The numbers that follow are not calculations or measurements: all are machine-learned estimates of what the specified method would give. Some random noise has been added.

The value we adopt for the estimated HSE06 pair binding strength (energy by which the neutral pair lies below its separate neutral constituents) of the nearest-neighbour pair of the S-on-Si substitution and the Sc-on-Si substitution in silicon is 2.8 eV.
The table lists the estimated HSE06 binding energy (energy released when two neutral defects form a neutral pair) for substitutional vanadium adjacent to Be substituting for Ge in Ge (Fd-3m) as about 0.66 eV.
For reference, the estimated HSE06 attachment energy (one extra neutral interstitial joining a neutral cluster, positive if bound) for germanium containing an interstitial Zr atom attached to a complex of one vacancy and one In on adjoining lattice sites is 2.88 eV.
The table lists the estimated HSE06 incremental interstitial binding energy for the Fe_i defect held at a vacant site bordered by four S in substitutional positions in Si (remark: all defects neutral) as about 1.0 eV.
Method: estimated HSE06; property: defect-pair binding energy (all species neutral, positive for attraction); structure: the O_Ge substitutional defect as a nearest neighbour of a substitutional Ga atom in Ge (Fd-3m); value: 0.67 eV.
Next is Ge with one B atom in an interstitial position sitting right next to substitutional Zn on the Ge site, where estimated HSE06 puts the binding energy (energy released when two neutral defects form a neutral pair) at 1.9 eV.
For a vacancy whose nearest neighbours include two Ga and two Si in germanium, we find the estimated HSE06 total association energy (energy released when the vacancy and all dopants come together, all species neutral) to be 0.8 eV.
When Zn at an interstitial site paired with the Cd_Ge substitutional defect at nearest-neighbour distance in SiGe, ordered as zinc blende (the real alloy is random) is treated with estimated HSE06, the neutral-state binding energy is 1.7 eV.
For a monovacancy with two N and two B substituted in its first shell in germanium (remark: all defects neutral), estimated HSE06 gives the overall binding energy as 3.9 eV.
Going by estimated HSE06, the pair binding energy (energy of the isolated neutral defects minus that of the neutral pair) for the nearest-neighbour pair of substitutional Na and the Ni_i defect in Ge (Fd-3m) should be about 2.71 eV.
For a pair of adjacent defects in SiGe, ordered as zinc blende (the real alloy is random) comprising F at an interstitial site and substitutional Cd on the Si site, we find the estimated HSE06 defect binding energy (pair and separate parts all uncharged, positive means bound) to be about 0.6 eV.
If estimated HSE06 is used for the 1NN complex of P occupying one Si site with B at an interstitial site in SiGe (F-43m), the resulting neutral-pair binding energy is 1.5 eV.
For the Pt interstitial in the first coordination shell of an interstitial Hf atom in SiGe, the estimated HSE06 pair binding energy (energy of the isolated neutral defects minus that of the neutral pair) is 1.09 eV.
The estimated HSE06 functional places the defect-pair binding energy (all species neutral, positive for attraction) for the Al interstitial adjacent to an extra Al atom between lattice sites in SiGe, ordered as zinc blende (the real alloy is random) at 1.3 eV.
If estimated HSE06 is used for a single Li interstitial paired with the Ru_i defect at nearest-neighbour distance in germanium, the resulting complex binding energy (sum of the two neutral formation energies minus that of the neutral pair) is 1.44 eV.
The value we adopt for the estimated HSE06 pair binding energy (energy of the isolated neutral defects minus that of the neutral pair) of Te at a site normally held by Ge and a single Be atom replacing Ge on neighbouring sites in germanium is about 2.2 eV.
